# Output of a DFT surrogate for possibly hypothetical materials (not simulated directly)

crystal & symmetry & system & functional & remark & result \\
\hline
MoSeS (molybdenum sulfide selenide) & P6$_3$mc & iron incorporated on the selenium sublattice, at the defect's most favorable μ limit & ML-r2SCAN+rVV10 with HSE06 band edges & further charges may be stable & E$_{form}$ (E$_F$ at midgap) 1.76 eV \\
CsSe$_3$TmZn & Cmcm & antisite cesium on the selenium sublattice, at the defect's most favorable μ limit & ML-r2SCAN+rVV10 with HSE06 band edges & further charges may be stable & E$_{form}$ (E$_F$ at midgap) 3.04 eV \\
KO$_6$SrTaTi & F$\bar{4}$3m & tantalum vacancy defect, at the defect's most favorable μ limit & ML-r2SCAN with HSE06 band edges & further charges may be stable & E$_{form}$ (E$_F$ at midgap) 4.26 eV \\
As$_2$InMgRb & C2/m & antisite rubidium on the magnesium sublattice, at the defect's most favorable μ limit & ML-r2SCAN with HSE06 band edges & further charges may be stable & E$_{form}$ (E$_F$ at midgap) 1.91 eV \\
Cd$_6$LuO$_{23}$Ta$_7$ & P1 & cobalt incorporated on the tantalum sublattice, at the defect's most favorable μ limit & ML-r2SCAN with HSE06 band edges & further charges may be stable & E$_{form}$ (E$_F$ at midgap) 0.75 eV \\
KLaNaNbO$_5$ & P4/nmm & silver incorporated on the niobium sublattice, at the defect's most favorable μ limit & ML-r2SCAN with HSE06 band edges & further charges may be stable & E$_{form}$ (E$_F$ at midgap) 1.51 eV \\
Al$_2$O$_5$Si & P$\bar{1}$ & potassium interstitial defect & an ML model of the study of a defect (r2SCAN, against HSE06's band edges) & further charges may be stable & ΔH$_f$ of the defect at E$_F$ = E$_{VBM}$ + E$_g$/2 in its most favorable growth limit 8.06 eV \\
HgMoTe$_2$ & P6$_3$/mmc & hydrogen interstitial defect & an ML model of the study of a defect (r2SCAN+rVV10, against HSE06's band edges) & further charges may be stable & ΔH$_f$ of the defect at E$_F$ = E$_{VBM}$ + E$_g$/2 in its most favorable growth limit 1.09 eV \\
MgCa2Te3 & Cc & interstitial Li & an ML model of the study of a defect (r2SCAN+rVV10, against HSE06's band edges) & further charges may be stable & ΔH$_f$ of the defect at E$_F$ = E$_{VBM}$ + E$_g$/2 in its most favorable growth limit -0.12 eV \\
ZnI$_2$ (zinc iodide) & P1 & tellurium incorporated on the iodine sublattice & an ML model of the study of a defect (r2SCAN+rVV10, against HSE06's band edges, with one trapped carrier's self-interaction removed) & further charges may be stable & ΔH$_f$ of the defect at E$_F$ = E$_{VBM}$ + E$_g$/2 in its most favorable growth limit 0.54 eV \\
Al$_5$Bi$_3$O$_{12}$ & Ia$\bar{3}$d & gallium incorporated on the aluminum sublattice, at the defect's most favorable μ limit & ML-r2SCAN with HSE06 band edges & further charges may be stable & E$_{form}$ (E$_F$ at midgap) 0.10 eV \\
ZnAl2SnO5 & C2/m & interstitial O, in the growth that favours it most & ML-r2SCAN with HSE06 band edges & further charges may be stable & E$_{form}$ (E$_F$ at midgap) 1.67 eV \\
O$_5$Sc$_4$Se & C2/m & fluorine incorporated on the oxygen sublattice, at the defect's most favorable μ limit & ML-r2SCAN with HSE06 band edges & further charges may be stable & E$_{form}$ (E$_F$ at midgap) -0.85 eV \\
ordered Ga$_{0.5}$Al$_{1.5}$O$_3$ & P$\bar{1}$ & chlorine interstitial defect & an ML model of the study of a defect (r2SCAN, against HSE06's band edges, with one trapped carrier's self-interaction removed) & further charges may be stable & ΔH$_f$ of the defect at E$_F$ = E$_{VBM}$ + E$_g$/2 in its most favorable growth limit 6.62 eV \\
titanite-type AlCaO$_5$Ta & - & titanium incorporated on the tantalum sublattice, at the defect's most favorable μ limit & ML-r2SCAN with HSE06 band edges & further charges may be stable & E$_{form}$ (E$_F$ at midgap) 0.34 eV \\
RaTa2O6 & Aea2 & Ta vacancy, in the growth that favours it most & ML-r2SCAN with HSE06 band edges & further charges may be stable & E$_{form}$ (E$_F$ at midgap) 4.82 eV \\